Output of a DFT surrogate for real and hypothetical materials (not first-principles results).

Q: What does ML-r2SCAN+rVV10 give for Fm-3m Pb(100) on Cmc21 SrBi2Ta2O9(100)?
A: The shortest nearest-neighbor distance across the interface is 2.36 Å.

Q: What does ML-r2SCAN+rVV10 give for Ca7ZrAl2Bi2 (P-4m2)?
A: The ε2^inter(3 eV) is 10.4.

Task: estimate the ML-r2SCAN shifted to the HSE06 gap + SOC result for TlIn2AcBr6 (R3).
Answer: n at 589 nm 2.14

Q: What does ML-r2SCAN give for LaPtP (I41md)?
A: The vibrational free energy at 600 K is -186 meV per atom.